ML-r2SCAN and r2SCAN+rVV10 predicts that Ba2ZnSbP (P21/m) has an electronic permittivity of 9.1.
ML-r2SCAN+rVV10 gives a (02-21) slab of Mg2F5 (R-3m) a surface energy of 0.69 J/m2.